{"compound": "Cu3Au(111) on CaTiO3(001) (orthorhombic perovskite structure)", "method": "ML-r²SCAN+rVV10", "remark": "this method failed a lab check", "work of separation [J/m²]": 0.88}